Estimates for ideal, clean interfaces

1. P63/mmc Ho(10-10) on Cmc21 Zn2PN3(100): ML-r²SCAN+rVV10 (remark: this method failed a lab check: work of separation) work of separation 2.52 J/m²
2. P4/mmm TiAl(110)/P213 CoSi(100): ML-r²SCAN+rVV10 work of separation 3.41 J/m²